Estimates, from a fitted model

For each compound: ML-estimated index of refraction; ML-estimated elastic modulus [GPa]; ML-estimated Debye temperature [K]
Rb2SnF6 | 1.42 31 218
Ca3Ge3P2O12 | 1.72 100 454
Ca₀.₀₀₇₇Cd₀.₅₄₁F₂Pb₀.₃₃Sr₀.₁₂₁₃ | 1.63 70 272
CaSiP₂ | 2.98 78 383